Output of a DFT surrogate for possibly hypothetical materials (not calculations).

[ML-HSE06+D3] SrGeAs2 (#14): mass density = 5.08 g cm⁻³
[ML-DFT-r2SCAN] AlLuAs (#189): mass density = 7.70 g cm⁻³
[ML-DFT-r2SCAN] Ag2Pd5V (#139): mass density = 10.9 g cm⁻³
[ML-r2SCAN+D4] IrAs2 (#2): mass density = 10.7 g cm⁻³
[ML-r2SCAN+rVV10] GdAsS3 (R3m): mass density = 4.30 g cm⁻³
[ML-r2SCAN+U] Fe2La2O5 (#58): mass density = 6.16 g cm⁻³
[ML-r2SCAN+rVV10] HfAgRbSe3 (#63): mass density = 6.57 g cm⁻³
[ML-DFT-r2SCAN] Pd2Fe3Ge (#164): mass density = 9.3 g cm⁻³
[ML-r2SCAN+rVV10] Mn3Se2 (#39): mass density = 5.29 g cm⁻³
[ML-DFT-r2SCAN] Ca2SF2 (#164): mass density = 2.90 g cm⁻³
[ML-r2SCAN+rVV10] RhCrO4F (P1): mass density = 4.96 g cm⁻³
[ML-DFT-r2SCAN] Sn4Ni3Cr4MnB8 (#156): mass density = 7.02 g cm⁻³